Q: What does ML-r2SCAN+rVV10 give for amorphous B77H23 at 2.080 g/cm³ (remark: a learned potential made the glass)?
A: The formation energy is 0.14 eV per atom.

Q: What does ML-r2SCAN+rVV10 give for amorphous Al$_{2}$O$_{3}$–Nb$_{2}$O$_{5}$ (69 mol% Al$_{2}$O$_{3}$, 31 mol% Nb$_{2}$O$_{5}$) (remark: a learned potential made the glass)?
A: The formation energy is -3.08 eV per atom.

Task: estimate the ML-r2SCAN+rVV10 result for amorphous Al$_{0.51}$Ba$_{0.29}$Zr$_{0.2}$O$_{1.19}$N$_{0.18}$ (remark: a learned potential made the glass).
Answer: formation energy -3.05 eV per atom

Task: estimate the ML-r2SCAN+rVV10 result for amorphous Ge$_{13}$Sb$_{28}$Te$_{59}$ (at.%) (remark: a learned potential made the glass).
Answer: formation energy 0.02 eV per atom